Crystal	Symmetry	System	Method	Remark	Defect's formation energy in mid-gap, under the growth that favours it [eV]
HfO3Sr	I4/mcm, no. 140	H_i defect	an ML model of the study of a defect (r2SCAN, against HSE06's band edges)	further charges may be stable	1.20